Formula	Space group	System	Method	Remark	Result
NiRh3Si4(100) slab	P21/m	-	ML-r²SCAN	-	work function 4.69 eV
SrCN2 (strontium cyanamide)	R-3m	V_Sr, growth conditions giving the lowest defect formation energy	ML-r2SCAN with HSE06 band edges	further charges may be stable	formation energy with Fermi level in mid gap 4.12 eV
Si20.8Na6.8P5.7Ge2.5O64.2 glass	-	-	ML-r²SCAN	a learned potential made the glass	static dielectric constant 4.90
ordered Cs0.5Li0.5LaO2	Cmcm	-	ML-r²SCAN	-	predicted band gap 3.60 eV
TaRh	P4/mmm	(201) surface	ML-r²SCAN	-	work function 4.29 eV
Li6Zn4Sb3Pt8Rh3	P-6m2	(10-10) surface	ML-r2SCAN+rVV10	-	surface energy 1.43 J/m²
Ti10PO17	P21/m	V_Ti⁰, in the titanium-rich limit	ML-r²SCAN	-	formation energy 2.14 eV
ZrRuSi/GaP(110) Schottky junction	-	-	ML-r²SCAN	-	interface energy 0.69 J/m²
ordered Ba0.5Ca0.5P2O6	C2	-	ML-r²SCAN	-	bulk modulus 50.8 GPa
tetragonal AgLaOS(001)/hexagonal FeSn(0001)	-	-	ML-r2SCAN+rVV10	this method failed a lab check	work of separation 1.80 J/m²
BaFe6As4O20	Pm	-	ML-HSE	-	formation energy -1.63 eV per atom
CrAuAl2	P4mm	-	ML-r²SCAN	without LO-TO splitting	highest zone-center phonon 333 cm⁻¹
1L MoS2 channel with an amorphous Dy2Zn2O5 dielectric	-	-	ML-r2SCAN with hybrid band edges	a learned potential made the glass; this method failed a lab check; 4f levels left out	electron barrier 2.09 eV
Hf (hafnium)	P63/mmc	dilute Ge solute	ML-r²SCAN	-	heat of solution from its element -0.63 eV
largely disordered Sc3Pt deposited on amorphous ZrO2	-	-	ML-r²SCAN	a learned potential made the glass	unrelaxed work of separation 4.88 J/m²
Dy2PtGe	P21/m	(113) surface	ML-r²SCAN	-	surface energy 1.14 J/m²
Zr2Rh/GaN(000-1) Schottky junction	-	-	ML-r²SCAN	-	interface energy -1.37 J/m²
MgZrSe3(001) slab	C2/m	from the bulk band edges	ML-HSE	-	ionization energy 5.89 eV
antifluorite Mg2Si(111)/monoclinic PbTi3O7(001) interface	-	-	ML-r2SCAN+rVV10 with HSE06 band edges	-	valence offset (film less substrate) 2.67 eV
cubic TiN(100) contact to tetragonal Ba2OTe(001)	-	-	ML-r2SCAN+rVV10 with HSE06 band edges	this method failed a lab check	electron barrier 0.27 eV
GaAs1−xPx (x = 0.125)/InxAl1−xP (x = 0.6875) heterojunction, pseudomorphic on InP(001)	-	-	ML-HSE06 with spin–orbit coupling	this method failed a lab check	hole barrier from the first layer into the second 0.65 eV
RaAgF4	I4/mcm	-	ML-HSE	-	predicted band gap 3.22 eV
CoBeGa3	Cmcm	-	ML-r²SCAN	-	shear modulus 67 GPa
amorphous Hf56Sr44 oxide	-	-	ML-r2SCAN with HSE06's shift	a learned potential made the glass; this method failed a lab check	predicted Tauc gap 5.38 eV